Calculated results with some random noise added

Compound & Space group & System & Method & Binding energy (attraction positive) for Si_Hf(+1) + Ta_Hf(+1) → Si_Hf–Ta_Hf(+2) [eV] \\
\hline
HfZrO4 & Pc & Si replacing a Hf atom paired with a Ta_Hf substitution, an ordered alloy & approximate HSE06 & 0.12 \\